Task: estimate the ML-r2SCAN+rVV10 result for Nb₃Ti₂Si₃N(021) surface [C2/m].
Answer: E_vac − EF 4.01 eV

Task: estimate the ML-r2SCAN meta-GGA result for BaPt₃GaSi(130) surface [Cmcm].
Answer: E_vac − EF 3.48 eV